Every entry in this file is a machine-learned estimate of what the listed functional would return, not a calculated or measured result. Some random noise has been added.

In the case of substitutional N on the Si site at the buried interface of WN-covered Si(110) (remark: an idealized interface), the minimum segregation energy (interface minus semiconductor interior, at the most favourable site) from estimated r2SCAN is -3.0 eV.
According to estimated HSE06, the capture energy (drop in energy on adding one neutral interstitial to the neutral cluster) for interstitial B held at a vacancy with two P on neighbouring lattice sites in Si equals about 5.74 eV.
The estimated HSE06 prediction for the association energy (positive = bound) for neutral pair from neutral constituents of Ge on a lattice site adjacent to H on a lattice site (Ge_C–H_C) in diamond (carbon) is about 4.6 eV.
With the estimated r2SCAN functional, the solute segregation energy (energy with the dopant at its preferred interface site less that with it in the semiconductor) for one Au atom in an interstitial position in the interfacial region of Pt2Si/Si(111) (remark: an idealized interface) works out to about -1.7 eV.
What does estimated r2SCAN+rVV10 give for the interfacial work of separation (both surfaces relaxed, impurity retained by the one that binds it more strongly) of W(110) deposited over an amount of N equivalent to 0.44 ML on B-ended CuAl2-structured Mo2B(001) (remark: this method has passed no lab check, and failed one on pairs that react)? 3.5 J/m2.
For a vacancy whose nearest neighbours include one Al and three As in germanium, estimated HSE06 gives the total association energy (energy released when the vacancy and all dopants come together, all species neutral) as about 4.8 eV.
Checked the estimated HSE06 pairing energy (neutral pair from neutral constituents, > 0 is attractive) for the vacancy-Sb pair (V(O)–Sb(O)) in anatase TiO2 (I41/amd) and got 1.41 eV.
Going by estimated r2SCAN, the work of separation (relaxed, with the impurity staying on whichever surface gives the lower energy) for Cu3Au(111) on TiO2(110) (rutile type) with S at a dose of 1.3e15 cm^-2 where the two meet (remark: not checked against measurements) should be 0.3 J/m2.
For a system consisting of the interface between Ta(110) and rock salt-structured TiN(110) containing 6.8 atoms/nm² of P (remark: this method has passed no lab check, and failed one on pairs that react), the estimated r2SCAN+rVV10 relaxed separation energy per unit area is about 2.01 J/m2.
In estimated HSE06, the binding energy (positive if they attract) (between neutral defects) associated with Cr at an interstitial site adjacent to Hf at an interstitial site in zinc-blende GaP is 1.0 eV.
Estimated r2SCAN puts the relaxed separation work (lower of the values for leaving the impurity on the film or on the substrate) for Cd(0001) bonded to rhenium diboride-structured ReB2(10-10) with an amount of H equivalent to 0.92 ML in between (remark: not checked against measurements) at about 0.6 J/m2.
In this work, the sequential binding energy (energy with which the preformed neutral cluster holds one further neutral interstitial) for an interstitial B atom bound to the vacancy-centred Al3V cluster in diamond cubic Si (Fd-3m) at the estimated HSE06 level is 4.6 eV.
Q: What is the estimated r2SCAN relaxed interfacial work of separation for In(101) bonded to TiSi-ended Mn5Si3-structured Ti5Si3(10-11) with 7.4e14 H atoms per square centimetre in between (remark: not checked against measurements)? A: 1.1 J/m2.
Using estimated HSE06, we find that the association energy for neutral defects (> 0 is attractive) for a Zr-on-Si substitution paired with a Sr-on-Ge substitution in zinc-blende Si₀.₅Ge₀.₅ (#216, ordered arrangement of the alloy atoms) is 2.4 eV.
Here the binding energy (positive if they attract) (between neutral defects) for Fe on Ga's site next to interstitial F in zinc-blende GaP (F-43m) is given by estimated HSE06 as about 0.9 eV.
With exchange and correlation described by estimated HSE06, the pair dissociation energy (energy needed to split the neutral pair into isolated neutral defects) for the Mg-on-Te substitution next to Sc occupying one Te site in ML MoTe2 is about 0.8 eV.
For F on Ge's site next to Fe on Ge's site in diamond-cubic Ge (Fd-3m), we find the estimated HSE06 binding energy (positive = bound) for neutral pair from neutral constituents to be 1.51 eV.
